The numbers that follow are not calculations or measurements: all are machine-learned estimates of what the specified method would give. Some random noise has been added.

If you need the interfacial dopant segregation energy for an extra cobalt atom between lattice sites at the interface between Ca and Si(110) (remark: an idealized interface), ML-estimated r2SCAN gives -2.6 eV.
Applied to selenium on a host lattice site at the interface between Zr5Ge3 and Si(001) (remark: an idealized interface), ML-estimated r2SCAN gives the bulk-to-interface transfer energy (dopant energy at the best interface site minus that in the semiconductor) as about -3.3 eV.
When a cluster of one C and two Bi substituted next to a vacancy in α-germanium (remark: all defects neutral) is treated with ML-estimated HSE06, the total vacancy-dopant binding energy is 3.6 eV.
The ML-estimated HSE06 binding energy (neutral pair from neutral constituents, isolated defects minus complex) for Ba on a lattice site neighboring Be on a lattice site (Ba_Ge–Be_Ge) in diamond-cubic germanium (#227) is 1.4 eV.
The relaxed work of adhesion for Au(001) on Sc2O3(110) with 13.2 oxygen atoms per square nanometre trapped beneath the film (remark: this method failed a lab check: a work of adhesion's change between two substrates), according to ML-estimated r2SCAN+rVV10, is 1.08 J/m2.
Going by ML-estimated r2SCAN+rVV10, the relaxed work of adhesion for the In(101)/TiSi(210) interface after the addition of aluminum impurities at 3.4e14 cm⁻² (remark: this method has passed no lab check, and failed one on pairs that react) should be 1.6 J/m2.
